README: all listed values are machine-learned estimates of what the stated method would give and should not be cited as calculations or measurements. Some random noise has been added.

If you need the energy of segregation (dopant at the optimal interface site minus dopant in the semiconductor) for Ga at a site normally held by Si in the interfacial region of TiAl2 (relaxed from COD 1528043)/Si(111) (remark: an idealized interface), surrogate r2SCAN gives -1.46 eV.
The table lists the surrogate HSE06 interstitial trapping energy (energy before capture minus energy after, neutral charge states throughout) for an interstitial Na atom trapped by the Ge3V complex in Si (Fd-3m) as 2.31 eV.
With the surrogate HSE06 functional, the pair binding energy for the W interstitial and the Fe_i defect in adjacent positions in the silicon lattice (remark: all defects neutral) works out to about 0.9 eV.
The surrogate HSE06 value of the pair binding strength (energy by which the neutral pair lies below its separate neutral constituents) for an interstitial Cl atom directly beside the Cl-on-Ge substitution in Ge (Fd-3m) is 2.1 eV.
The value we adopt for the surrogate HSE06 pair binding energy (neutral charge states, negative if unbound) of a pair of adjacent defects in AlAs comprising Ge occupying one Al site and one Nb atom in place of a host Al atom is 0.7 eV.
Method: surrogate HSE06; property: pair binding strength (energy by which the neutral pair lies below its separate neutral constituents); structure: the nearest-neighbour pair of the C_O substitutional defect and one Pd atom in an interstitial position in β-Ga2O3; value: about 2.5 eV.
When Zr on a host lattice site and Zn on a host lattice site side by side in diamond is treated with surrogate HSE06, the binding energy (energy released when two neutral defects form a neutral pair) is 2.7 eV.
Surrogate r2SCAN | the Sc5Si3 (Mn5Si3 type)/Ge(001) interface with the Mn interstitial (remark: an idealized interface) | interface segregation energy | -3.1 eV
Here the binding energy for the first-neighbour pair formed by substitutional Ag on the Sr site and a single Ru atom replacing Sr in tetragonal SrTiO3 (remark: all defects neutral) is given by surrogate HSE06 as 2.35 eV.
For a single P3GaV defect in Ge (Fd-3m), the surrogate HSE06 total binding energy (energy released on assembling the neutral cluster from isolated neutral defects) is 4.9 eV.
The surrogate r2SCAN data give the bulk-to-interface segregation energy for an extra Sc atom between lattice sites in the interfacial region of amorphous Ta0.7Ga0.3O2.2/Si(001) (remark: an idealized interface; a learned potential made the glass) as about -4.3 eV.
The surrogate HSE06 number for the defect-pair binding energy of the Al-on-Ge substitution and one Ta atom in an interstitial position on neighbouring sites in Ge (Fd-3m) (remark: all defects neutral) is 1.52 eV.
For the neutral complex binding energy for the Ga monovacancy paired with Se occupying one O site at nearest-neighbour distance in Ga2O3 (C2/m), the surrogate HSE06 value is about 4.1 eV.
Q: What is the surrogate HSE06 pairing energy (isolated neutral defects minus neutral pair, positive if bound) for an interstitial Ni atom paired with Bi occupying one Se site at nearest-neighbour distance in bulk 2H-WSe2? A: about 0.9 eV.
